Predictions of a model fitted to DFT for possibly hypothetical materials (not calculations):

* MnSnIr8W8 (I4/mmm, no. 139), (301) surface: an ML model of the study of adsorption in HSE06 (starting from r2SCAN's structures) CO adsorption energy (HSE06) -2.29 eV
* sodium tellurate(VI) (Cmcm, no. 63): ML-DFT (r2SCAN) high-frequency dielectric constant 2.86
* Ba3Sn2O7 (I4/mmm): ML-DFT (r2SCAN) static k value 17.4
* Nd2ZnRuO6 (P21/c, no. 14): ML-hybrid DFT (HSE06) high-frequency dielectric constant 5.07